formula, theory, Schottky barrier to the conduction band [eV]
zinc blende-type boron phosphide (110)–tin(100) interface, ML-r²SCAN+rVV10 with HSE06 band edges, 1.33
B-type pentoxide-type tantalum pentoxide (100)–ruthenium aluminide (110) interface, ML-r²SCAN+rVV10 with HSE06 band edges, 1.03
Zr-terminated orthorhombic perovskite-type calcium zirconate (010)–rhodium(111) interface, ML-r²SCAN+rVV10 with HSE06 band edges, 2.71
Ca(111) on Ga2O3(010) (β-gallia structure), ML-r²SCAN+rVV10 with HSE06 band edges, 0.32
Pb-terminated tetragonal perovskite-type lead titanate (100)–potassium(110) interface, ML-r²SCAN+rVV10 with HSE06 band edges, 0.47
spinel-type magnesium gallate (001)–vanadium(110) interface, ML-r²SCAN+rVV10 with HSE06 band edges, 0.73
Sb(0001) on CaZrO3(001) (orthorhombic perovskite structure), ML-r²SCAN+rVV10 with HSE06 band edges, 2.62
silicon carbide (10−10) (4H type)–palladium(001) interface, ML-r²SCAN+rVV10 with HSE06 band edges, 1.95